Neural-network predictions for real and hypothetical materials (not simulated directly)

[ML-DFT (r2SCAN)] ZrZn/SiGe(110): interfacial energy = -0.1 J/m2
[ML-DFT (r2SCAN)] monoclinic Sr6RhAu3 in #14: heat of formation = -0.6 eV/atom
[ML-r2SCAN+rVV10 with HSE06 band edges] single-layer MoSe2/ZrSiS (remark: this method failed a lab check): electron Schottky barrier = 1.1 eV
[ML-DFT (r2SCAN)] trigonal K2Ba3HgAs2S2 in #164, neutral missing S atom, S-rich: formation energy = 4.9 eV
[ML-r2SCAN with HSE06 band edges] Ni3Si on GaP(001) (remark: this method failed a lab check): electron Schottky barrier = 1.2 eV
[an ML model of an optimally tuned hybrid with spin-orbit coupling] Li6ZrTi2InN7 in P-1: predicted electronic band gap = 3.2 eV
[ML-r2SCAN with HSE06 band edges] cotunnite-type cadmium fluoride, Cl-on-F substitution (remark: further charges may be stable): (+/0) CTL above the VBM = 1.3 eV
[ML-DFT (r2SCAN)] Sb in Cu at 800 K: grain-boundary segregation free energy ΔG_seg = -0.7 eV
[ML-DFT (r2SCAN)] Li2AgAsSe2S2 in R3m (remark: without LO-TO splitting): highest phonon wavenumber at q = 0 (without LO–TO splitting) = 417 cm^-1
[ML-HSE06 + SOC] GaAs/Zn0.75Mg0.25Se0.6875Te0.3125 heterojunction on a (001) GaAs substrate (remark: this method failed a lab check): electron barrier from GaAs into Zn0.75Mg0.25Se0.6875Te0.3125 = 0.3 eV
[ML-DFT (r2SCAN)] orthorhombic Y18Zn4CoCu2Sn2 in #65: plasma energy = 1.5 eV
[ML-r2SCAN+U+rVV10] KRb2TiBr6 in P-1: heat of formation = -1.8 eV/atom